Neural-network predictions for real and hypothetical materials (not calculations):

With ML-r²SCAN+rVV10 with HSE06 band edges, we obtain for the Zr(0001)/monolayer PbI2 junction (remark: this method failed a lab check) an electron barrier of 1.2 eV.
With ML-SCAN, we obtain for Be4SiAs4 (space group P-42m) an energy of formation of -0.1 eV/atom.
With ML-r²SCAN+U, we obtain for the barium chromium niobium oxide Ba2CrNbO6 (space group Fm-3m) (remark: without LO-TO splitting) a top optical phonon of 774 cm-1.
With ML-r²SCAN+rVV10, we obtain for the Pb(111)–MoB(112) (α-MoB structure) interface (remark: this method failed a lab check) a work of separation of 1.7 J/m².
With ML-r²SCAN+rVV10 with HSE06 band edges, we obtain for the VS2/monolayer WS2 junction (remark: this method failed a lab check) an electron barrier of 1.7 eV.
Calculations on the (110) face of PtFe8 intermetallic (space group I4/mmm) with ML-r²SCAN yield a work function of 4.8 eV.
Calculations on cubic NaBr(100) with an orthorhombic Sn2S3(101) overlayer with ML-r²SCAN+rVV10 (remark: this method failed a lab check) yield a work of separation of 0.2 J/m².
Calculations on fcc Cu(110) on a cubic NaBr(100) substrate with ML-r²SCAN+rVV10 with HSE06 band edges (remark: this method failed a lab check) yield an electron barrier of 1.7 eV.